Machine-learning estimates, not calculations

formula & symmetry & system & functional & remark & (2-/4-) defect level above the top of the valence band [eV] \\
\hline
monoclinic HfO₂ & P2₁/c & Hf-site As adjacent to Hf-site La (As_Hf–La_Hf) & ML-HSE06 & shallow levels aren't counted & 5.03 \\